Neural-network predictions

Compound; Symmetry; Case; Method; Remark; Result
amorphous 73.4SiO2–26.6Ta2O5 (mol%); -; -; ML-r²SCAN with HSE06's shift; "a learned potential made the glass; this method failed a lab check"; estimated Tauc bandgap E_g 5.2 eV
AgIn(HAsO4)2; P2_1/c; -; ML-r²SCAN; -; modulus of elasticity in shear 26 GPa
Na2Si2S5; Cmcm; -; ML-r²SCAN+rVV10; -; average linear thermal expansion coefficient at 300 K 26 10⁻⁶/K
interface of PbTiO3 with LaAlO3 on BaTiO3(001); -; -; an ML model of a dielectric-dependent hybrid + SOC; this method failed a lab check; band offset VBM(PbTiO3) − VBM(LaAlO3) 1.1 eV
BeZr2Te3; R-3m; -; ML-r²SCAN; -; modulus of elasticity in shear 36 GPa
Tl2TeSeO5; P1; -; ML-HSE06; -; electronic dielectric constant 4.1
TlHgSe; P2_1/c; -; ML-HSE06; -; estimated E_g 1.0 eV
CaRhSi2; Cmcm; -; ML-r²SCAN; without LO-TO splitting; maximum zone-center phonon frequency (no LO-TO splitting) 387 cm⁻¹
Si2F7; C2/c; -; ML-HSE06; -; estimated E_g 7.4 eV
CaBeS2; I-42d; -; ML-r²SCAN; -; modulus of elasticity in shear 23 GPa
SrNb6O16(010) surface; Cm; -; ML-r²SCAN; -; VBM depth below vacuum 6.4 eV
Tb3RuBr4; P21/m; (101) surface; ML-r²SCAN+rVV10; -; surface formation energy 0.2 J/m²
titanium pyrophosphate; P-1; -; ML-r²SCAN; without LO-TO splitting; maximum zone-center phonon frequency (no LO-TO splitting) 1269 cm⁻¹
Li2Eu5O8(10-1) surface; C2/m; -; ML-r²SCAN; -; surface formation energy 0.9 J/m²
palladium(II) selenide; R-3m; -; ML-r²SCAN; -; modulus of elasticity in shear 17 GPa
a-As32Sc24S44; -; -; an ML model of a learned potential; -; ρ 3.5 g/cc